Crystal	Space group	System	Functional	Remark	Result
Ca3MoO6	R3	(0001) surface	ML-r2SCAN+rVV10	-	surface energy 1.10 J/m²
BaGa2Te4	I422, No. 97	lanthanum substitutional on barium, in the growth that favours it most	ML-r2SCAN+rVV10 with HSE06 band edges	further charges may be stable	defect formation energy E^f for a mid-gap Fermi level -0.06 eV
rhombohedral RbLaO2(0001) covered by hexagonal Tm(10-10)	-	-	ML-r2SCAN+rVV10 with HSE06 band edges	this method failed a lab check; 4f levels left out	n-type barrier height 4.21 eV
titanium containing dissolved potassium at 400 kelvin	-	-	ML-r2SCAN meta-GGA	-	ΔG_seg at grain boundaries -0.59 eV
RaSr31O21F22	P3, No. 143	-	ML-r2SCAN meta-GGA	-	effective mass of electrons 0.54 mₑ
SiH25C15N5O4	P1, No. 1	-	ML-r2SCAN+rVV10	-	estimated energy gap 3.80 eV
Hf	P63/mmc, No. 194	Si in dilute solid solution	ML-r2SCAN meta-GGA	-	heat of solution with respect to the pure elemental solute -0.59 eV
KNb0.25Ta0.75O3/SrZrO3 heterojunction, (001) orientation, at the in-plane lattice constant of SrTi0.75Ge0.25O3	-	-	an ML model of a dielectric-dependent hybrid+SOC	this method failed a lab check	ΔEv (KTa0.75Nb0.25O3 relative to SrZrO3) 0.18 eV
amorphous Ir47Al30Hf23 oxide	-	-	ML-r2SCAN with HSE06's shift	a learned potential made the glass; this method failed a lab check	estimated Tauc bandgap Eg 3.99 eV
amorphous Al35Pt35La30 oxide	-	-	ML-r2SCAN+rVV10	a learned potential made the glass	mass density ρm 6.16 g/cm^3
Zr2Zn2Sn	R3, No. 146	-	ML-r2SCAN meta-GGA	-	formation enthalpy -0.39 eV atom⁻¹
hexagonal Ti2AlC(0001) deposited on orthorhombic Rb2PtS2(001)	-	-	ML-r2SCAN+rVV10	this method failed a lab check	work of separation W_sep 0.46 J/m²
amorphous Hf–Al–Si–O (15.6 at.% Hf, 12.8 at.% Al, 7.1 at.% Si and 64.5 at.% O)	-	-	ML-r2SCAN+rVV10	a learned potential made the glass	elastic modulus (E) 130 GPa
amorphous Sc–Al–Si–Mg–O–N (14.4 at.% Sc, 12.7 at.% Al, 11.4 at.% Si, 3.8 at.% Mg, 38.7 at.% O and 19 at.% N)	-	-	ML-HSE06 hybrid DFT	a learned potential made the glass	estimated bandgap with tail states 4.05 eV
Cu5Cr4Mn	P4/mmm, No. 123	-	ML-r2SCAN meta-GGA	-	unscreened plasma frequency 3.40 eV
Y2S3	P21/m	-	ML-r2SCAN meta-GGA	-	r2SCAN high-frequency relative permittivity 5.89
Ca(NH3)2Cl	C2/c	-	ML-r2SCAN+rVV10	-	effective mass of electrons 0.52 mₑ
Y3PtAl3Sb2	P-62m, No. 189	-	ML-r2SCAN meta-GGA	-	unscreened plasma frequency 3.10 eV
Fd-3m YRh2(111) on Fm-3m Ir2P(110)	-	-	ML-r2SCAN+rVV10	this method failed a lab check	work of separation W_sep 3.88 J/m²
Mg2Zr7	P-31m, No. 162	-	ML-r2SCAN meta-GGA	-	K0 76 GPa
Ta-terminated Ta2AlC(0001) (211 MAX structure) with a TiN(001) overlayer	-	-	ML-r2SCAN+rVV10	this method failed a lab check	work of separation W_sep 2.99 J/m²
V10C7	C2/m, No. 12	-	ML-r2SCAN, quasi-harmonic to first order	-	r²SCAN orientation-averaged coefficient of linear thermal expansion at 300 K 5.3 ×10⁻⁶ K⁻¹
Rb4CaBi3Br3Cl12	P63/mmc, No. 194	-	ML-r2SCAN and r2SCAN+rVV10	-	εs 9.7
CaPaBi2	R-3m, No. 166	-	ML-DD-r2SCANH with spin-orbit coupling	-	estimated energy gap 0.48 eV